Task: estimate the ML-r2SCAN meta-GGA result for non-crystalline AgAsSb (atomic ratio Ag:As:Sb = 53:9:38) (remark: a learned potential made the glass).
Answer: ε(0) 28.3

Task: estimate the ML-r2SCAN meta-GGA result for crystalline NbPt deposited on amorphous Al₂O₃ (remark: a learned potential made the glass; this method failed a lab check).
Answer: effective work function (EWF) 4.52 eV

Q: What does ML-HSE06 on a learned potential's paths give for O diffusion via vacancies in Y₃AlO₆ [Cmc2₁] (ion charge: -2, path: the easiest)?
A: The barrier height for migration is 0.76 eV.

Q: What does ML-r2SCAN meta-GGA give for LaScO₃ [Pm3̄m]?
A: The r2SCAN high-frequency relative permittivity is 4.77.

Task: estimate the ML model of the study of adsorption in HSE06 (starting from r2SCAN's structures) result for the (10-11) surface of ZrMn2 [P6222].
Answer: ΔE_C* (HSE06) 0.87 eV

Q: What does ML-r2SCAN+rVV10 give for non-crystalline Si–Sc–O–N (33.6 at.% Si, 5 at.% Sc, 34.3 at.% O and 27 at.% N) (remark: a learned potential made the glass)?
A: The density is 2.82 g/cm^3.

Q: What does ML-r2SCAN meta-GGA give for an amorphous SiO₂/HfO₂ stack with an oxide layer whose cations are 75% barium and 25% tin (remark: a learned potential made the glass; this method failed a lab check; the HfO2 is largely crystalline)?
A: The threshold voltage shift ΔV_th is -1.099 V.

Q: What does ML-r2SCAN+rVV10 with HSE06 band edges give for the KBr(110) (rock salt type)/Pd(111) interface?
A: The electron Schottky barrier is 2.54 eV.